{"compound": "potassium manganese telluride K2MnTe2", "space_group": "#72", "method": "ML-r2SCAN and r2SCAN+rVV10", "ε∞": 4.30}
{"compound": "scandium lanthanum oxide ScLaO3", "space_group": "#166", "method": "ML-r2SCAN+U and HSE06", "ε∞": 4.28}
{"compound": "Sr6Mg4Tc3NiMo3O23", "space_group": "#4", "method": "ML-r2SCAN+U and HSE06", "ε∞": 5.17}
{"compound": "Ag3BiSe3", "space_group": "R-3", "method": "ML-HSE06", "ε∞": 13.0}
{"compound": "thallium gold sulfide TlAuS2", "space_group": "#63", "method": "ML-r2SCAN and r2SCAN+rVV10", "ε∞": 9.1}
{"compound": "GdScGaSbO6", "space_group": "I41/a", "method": "ML-HSE06", "ε∞": 4.60}
{"compound": "BaSc2Si3O10", "space_group": "#11", "method": "ML-r2SCAN and HSE06", "ε∞": 3.10}
{"compound": "GdYbV2O8", "space_group": "I-4m2", "method": "ML-r²SCAN", "ε_elec from r2SCAN": 4.30}